compound & symmetry & case & theory & remark & result \\
\hline
Sr2Pt3In & R-3m & (02-21) surface & ML-DFT-r2SCAN & - & work function 3.1 eV \\
Li$_{4}$WO$_{5}$ & P$\bar{1}$ & - & ML-r2SCAN, with HSE06's ε∞ & - & static permittivity 20 \\
harmunite (CaFe$_{2}$O$_{4}$) & - & temp. 300 K & ML-DFT-r2SCAN & - & isotopically pure lattice thermal conductivity 7 W/(m K) \\
amorphous silicon boron aluminum oxynitride (Si$_{0.64}$B$_{0.29}$Al$_{0.07}$O$_{0.872}$N$_{0.632}$) & - & - & ML-DFT-r2SCAN & a learned potential made the glass & static dielectric constant 5.4 \\
monoclinic Ce2PrIr3C2Cl & #8 & - & ML-r2SCAN+rVV10 & 4f levels left out & predicted band gap 0.0 eV \\
Si/Zn0.3125Cd0.6875S on Zn0.1875Mg0.8125S(001) & - & - & ML-HSE06 + SOC & this method failed a lab check & hole barrier from the first layer into the second 1.3 eV \\
Sr$_{2}$DySbO$_{6}$ & R$\bar{3}$m & - & ML-DFT-r2SCAN & - & hole mass 2.1 m_e \\
SrBi$_{2}$Te$_{4}$ & R$\bar{3}$m & native Sr interstitial (Sr$_\text{i}$) & ML-DD-RSH-CAM & further charges may be stable & transition level above valence band (0/-1) 1.2 eV \\
Ba$_{2}$Bi$_{2}$Ti$_{2}$OF$_{2}$ & I4/mmm & neutral F vacancy (VF), F-rich conditions & ML-DFT-r2SCAN & - & defect formation energy 6.3 eV \\
Mn$_{2}$InCo$_{4}$Mo$_{3}$Ru$_{6}$ & Cc & - & ML-DFT-r2SCAN & - & phonon-limited resistivity at 300 K 79 μΩ cm \\
LaB$_{12}$ & Fm$\bar{3}$m & - & ML-r2SCAN, quasi-harmonic to first order & - & mean linear thermal expansion at 300 K by r2SCAN 4 10⁻⁶/K \\
CoAl (110)/cubic perovskite-structured KTaO$_{3}$ (110) & - & - & ML-r2SCAN+rVV10 & this method failed a lab check & work of separation 1.1 J/m² \\
amorphous Si60Cu40 oxide & - & - & ML-r2SCAN+rVV10 & a learned potential made the glass & formation energy -2.5 eV/atom \\
InGaSe$_{5}$ & Cc & - & ML-r2SCAN+rVV10 & - & bulk modulus 23 GPa \\
MgMnGe4S2O8 & P1 & - & ML-DFT-r2SCAN & - & static permittivity 7 \\
MgNiP$_{2}$O$_{7}$ & P2$_{1}$/c & neutral Mg vacancy (VMg), Mg-rich conditions & ML-r2SCAN+U & - & defect formation energy 10.4 eV \\
Ag4Ti11S24 & R-3 & (10-11) surface & ML-DFT-r2SCAN & - & surface energy 0.4 J/m2 \\
amorphous Au72La28 oxide & - & - & ML-DFT-r2SCAN & a learned potential made the glass & static dielectric constant 17 \\
amorphous Si62B24Al14 oxynitride with 42% N & - & - & ML-r2SCAN+rVV10 & a learned potential made the glass & density 2.5 g/cm³ \\
Ni$_{2}$In$_{9}$ & P2$_{1}$/c & (111) slab & ML-RPBE & - & adsorption energy of N by RPBE 0.7 eV \\
Fm-3m ThO2(110) on Cmce P(010) & - & - & ML-r2SCAN+rVV10 with HSE06 band edges & - & valence offset (film less substrate) -1.5 eV \\
Ca$_{2}$La$_{24}$Ni$_{3}$Ir$_{9}$ & Im$\bar{3}$ & - & ML-r2SCAN+rVV10 & - & bulk modulus 40 GPa \\
amorphous In$_{0.4}$As$_{0.26}$S$_{0.23}$Se$_{0.11}$ & - & - & ML-r2SCAN+rVV10 & a learned potential made the glass & Young's modulus 42 GPa \\
MgTe$_{4}$Pd$_{3}$O$_{16}$ & Pc & - & ML-r2SCAN+U & - & bulk modulus 121 GPa \\